# Approximate values from a learned model for materials that may not exist (not simulated directly)

- orthorhombic Ga2ZnRhCa (#36): ML-r2SCAN meta-GGA bulk modulus B 81 GPa
- triclinic VSi15C8S32 (#2): ML-r2SCAN meta-GGA bulk modulus B 24.3 GPa
- PaGe4POs5 (Pm): ML-r2SCAN+rVV10 bulk modulus B 219 GPa
- CoSb3C8Rh8H20F24 (P1): ML-r2SCAN+rVV10 bulk modulus B 26.2 GPa
- cubic Pd3Nb (#221): ML-r2SCAN meta-GGA bulk modulus B 210 GPa
- monoclinic ScCsF4 (#15): ML-r2SCAN meta-GGA bulk modulus B 36.4 GPa
- orthorhombic Cu6FeIn3Mn2 (#60): ML-r2SCAN meta-GGA bulk modulus B 114 GPa
- monoclinic FZnO4 (#13): ML-r2SCAN meta-GGA bulk modulus B 64 GPa
- NiAl31Bi16P16 (C2): ML-r2SCAN+rVV10 bulk modulus B 66 GPa
- hexagonal InZnSc (#186): ML-r2SCAN meta-GGA bulk modulus B 79 GPa
- Cs2GeS4 (Pnma): ML-r2SCAN meta-GGA bulk modulus B 14.8 GPa
- hexagonal VNbMg2C2N2 (#194): ML-r2SCAN meta-GGA bulk modulus B 222 GPa
- orthorhombic NiBa2Ca (#63): ML-r2SCAN meta-GGA bulk modulus B 14.4 GPa
- tetragonal Co3V5 (#123): ML-r2SCAN+rVV10 bulk modulus B 203 GPa
- monoclinic HgCr7Sc4O28 (#6): ML-r2SCAN meta-GGA bulk modulus B 34.2 GPa
- hexagonal SnPdNb (#194): ML-r2SCAN meta-GGA bulk modulus B 161 GPa
- Ba2Au2FeF12 (P-1): ML-r2SCAN+U bulk modulus B 46.1 GPa
- Rb4WBr2O4 (I4/mmm): ML-r2SCAN meta-GGA bulk modulus B 20.7 GPa
- rhombohedral SnZn2Ca (#166): ML-r2SCAN meta-GGA bulk modulus B 50.5 GPa
- tetragonal NiCoLaSi2 (#119): ML-r2SCAN meta-GGA bulk modulus B 115 GPa
- tetragonal V2Gd3N6 (#139): ML-r2SCAN meta-GGA bulk modulus B 188 GPa
- cubic NBe (#221): ML-r2SCAN+rVV10 bulk modulus B 235 GPa
- orthorhombic ThSmGe2 (#38): ML-r2SCAN meta-GGA bulk modulus B 86 GPa
- orthorhombic Pd5Te8 (#44): ML-r2SCAN+rVV10 bulk modulus B 60 GPa